# Values estimated by a neural network for possibly hypothetical materials

Calculations on orthorhombic Hf4Nb3C6N (No. 29) with ML-r²SCAN yield a shear modulus of 197 GPa.
With ML-r²SCAN, we obtain for triclinic BiMgMnO6 (No. 2) a shear modulus of 66 GPa.
With ML-r²SCAN+rVV10, we obtain for hexagonal Y6BeTe2 (No. 189) a shear modulus of 35.8 GPa.
With ML-r²SCAN+rVV10, we obtain for triclinic S24H28B2N16O2Ba (No. 2) a shear modulus of 7.1 GPa.
Calculations on tetragonal Mn2Zn2H (No. 123) with ML-r²SCAN yield a shear modulus of 56 GPa.
With ML-LDA, we obtain for monoclinic VNi4Ge4Ru3Au2 (No. 14) a shear modulus of 62 GPa.
Calculations on triclinic CaHf2MgN4 (No. 2) with ML-r²SCAN+rVV10 yield a shear modulus of 144 GPa.
Calculations on cubic AgMgI3 (No. 221) with ML-r²SCAN+rVV10 yield a shear modulus of 14.7 GPa.
Calculations on orthorhombic Sc3MgO (No. 63) with ML-r²SCAN+rVV10 yield a shear modulus of 52 GPa.
Calculations on orthorhombic AuGe (No. 63) with ML-r²SCAN yield a shear modulus of 17.9 GPa.
With ML-r²SCAN+rVV10, we obtain for monoclinic Ba2GaTe4 (No. 14) a shear modulus of 13.5 GPa.
With ML-r²SCAN, we obtain for Tl4Cu2Ni3Sn3Se12 (Amm2) a shear modulus of 14.6 GPa.
Calculations on trigonal Sc2Al4V15C9 (No. 143) with ML-r²SCAN+rVV10 yield a shear modulus of 127 GPa.
With ML-r²SCAN+rVV10, we obtain for monoclinic LaTiSbS6 (No. 14) a shear modulus of 23.4 GPa.
With ML-r²SCAN, we obtain for orthorhombic Cs4TeI2 (No. 65) a shear modulus of 3.60 GPa.
Calculations on rhombohedral HoSc3CuPd3F24 (No. 148) with ML-r²SCAN+U yield a shear modulus of 24.3 GPa.
Calculations on trigonal Ba2SrSi6O12N2 (No. 147) with ML-r²SCAN yield a shear modulus of 50 GPa.
With ML-PBEsol, we obtain for orthorhombic NbTi3N4 (No. 65) a shear modulus of 190 GPa.
Calculations on orthorhombic Na9Al3Sb2P4 (No. 72) with ML-r²SCAN+rVV10 yield a shear modulus of 19.4 GPa.
With ML-r²SCAN, we obtain for La4Ru2NiC5 (P4/mmm) a shear modulus of 45.5 GPa.
With ML-r²SCAN, we obtain for Sc3NbN4 (Cmmm) a shear modulus of 183 GPa.
With ML-r²SCAN+rVV10, we obtain for C12H26O2 (P21/c) a shear modulus of 6.3 GPa.
With ML-r²SCAN, we obtain for orthorhombic Ag2Te4O11 (No. 59) a shear modulus of 40.2 GPa.
With ML-r²SCAN, we obtain for cubic ScCo2In (No. 225) a shear modulus of 71 GPa.